Estimated by a model fitted to DFT

compound	space group	system	theory	remark	result
w-AlN	-	Fe on Al's site next to interstitial Co	ML-predicted HSE06	-	fixed-charge binding energy for Fe_Al(-1) + Co_i(0) → Fe_Al–Co_i(-1) 0.89 eV
monoclinic ZrO2	-	nearest-neighbor pair of a vacant Zr site and Be on the Zr site	ML-HSE06	shallow levels aren't counted	location of ε(0/-1) above the valence band edge 1.6 eV
4H-SiC	P63mc	Si atom occupying a C site next to a Fe_i interstitial	ML-HSE06	-	association energy for Si_C(0) + Fe_i(0) → Si_C–Fe_i(0) 0.35 eV
HfO2	Pca21	complex of nickel substituting for hafnium and a Zr_Hf substitution	ML-HSE06	-	binding energy (positive if they attract) (Fermi level at mid-gap) 0.06 eV
zinc-blende ZnS	-	F atom at an interstitial site carrying total charge -1	surrogate HSE06	-	migration barrier 1.13 eV
hexagonal GaN	-	P_N-Ni_i pair	ML-HSE06	-	binding energy (positive if they attract) (between neutral defects) 0.26 eV
silicon	-	nearest-neighbor pair of an extra, interstitial Co atom and a C interstitial	ML-HSE06	-	pair binding energy at total charge 0 1.48 eV
θ-Al2O3	-	first-neighbour pair formed by substitutional Ag on the Al site and substitutional F on the O site	estimated HSE06	shallow levels aren't counted	location of ε(0/-1) above the valence band edge 1.71 eV
α-quartz SiO2	P3221	O interstitial adjacent to Be substituting for Si	ML-predicted HSE06	shallow levels aren't counted	ε(-2/-4) − E_V 5.98 eV
WS2	P63/mmc	Ge migration by the interstitial mechanism, bulk 2H, charge +2	estimated r2SCAN	-	migration barrier 1.31 eV
MgO	Fm-3m	substitutional Nb on the Mg site as a nearest neighbour of one H atom in an interstitial position	ML-estimated HSE06	-	binding energy associated with Nb_Mg(0) + H_i(+1) → Nb_Mg–H_i(+1) 1.6 eV
zinc-blende GaP	-	S substituting for P and the B_Ga substitutional defect on neighbouring sites	ML-HSE06	-	energy gain upon B_Ga(0) + S_P(+1) → B_Ga–S_P(+1) -0.07 eV